This document contains no calculations or measurements, only machine-learned estimates of what each named method would give. Some random noise has been added.

Based on ML-estimated HSE06, the pairing energy (positive = bound) for neutral defects for a pair made of lithium at an interstitial site and gold at an interstitial site (Li_{i}–Au_{i}) in zinc-blende ZnS (F-43m, #216) is estimated at 1.9 eV.
[ML-estimated HSE06] The E_bind (positive = bound) for neutral defects for Al on Ge's site next to P on O's site in rutile GeO2 (P42/mnm) is 1.8 eV.
Property: binding energy Eb for neutral defects (positive = bound); system: a complex of a hafnium-site vacancy and boron on the zirconium site in hafnium zirconium oxide HfZrO4 (Pc, alloy with ordered site occupancy); ML-estimated HSE06 value: -0.3 eV.
ML-estimated HSE06 predicts the pairing energy for neutral pair from neutral constituents (positive = bound) for Si_N–Mnᵢ in GaN to be 3.5 eV.
For Ni in an interstitial position adjacent to a La atom occupying a Sn lattice site (Ni(i)–La(Sn)) in rutile SnO2 (P4_2/mnm), the pairing energy (neutral defects, positive means attraction) expected from ML-estimated HSE06 is 3.3 eV.
As for Cl_i-Zr_i in CuAu-type In0.5Ga0.5As (an ordered alloy), the E_b (neutral defects, isolated defects minus complex) with ML-estimated HSE06 comes out at about 0.94 eV.
[ML-estimated HSE06] The binding energy E_b (energy cost of separating the pair) for neutral defects for Si on O's site next to interstitial Cu in HfZrO4 (Pc, an ordered alloy) is about 2.6 eV.
Here the binding energy (positive if they attract) (between neutral defects) for substitutional sulfur on the tellurium site neighboring substitutional antimony on the tellurium site in cadmium telluride is given by ML-estimated HSE06 as about 0.1 eV.
Applied to S incorporated on the O sublattice next to interstitial vanadium in wurtzite ZnO, ML-estimated HSE06 gives the binding energy (positive if they attract) (between neutral defects) as about -0.1 eV.
For a Ni interstitial neighboring a F interstitial in rhombohedral AlLaO$_{3}$, ML-estimated HSE06 gives the binding energy (positive if they attract) (between neutral defects) as 3.9 eV.
The ML-estimated HSE06 result for the neutral-pair binding energy (positive when the pair is more stable than its separate neutral parts) of one C atom in place of a host W atom and an extra Pt atom on the monolayer on neighbouring sites in 1L WSe<sub>2</sub> is 4.78 eV.
ML-estimated HSE06 predicts the binding energy (neutral defects, energy cost of separating the pair) for interstitial B complexed with interstitial Al in β-Si3N4 to be about 2.1 eV.
As for a Mg_Si-H_i pair in sinoite (Si2N2O), the pair binding energy for neutral pair from neutral constituents (positive if bound) with ML-estimated HSE06 comes out at 5.38 eV.
